Estimates for ideal, clean interfaces

| formula | theory | work of separation [J/m²] |
|---|---|---|
| Pd4Se(001)/Ir(100) stack | ML-estimated r²SCAN+rVV10 | 4.71 |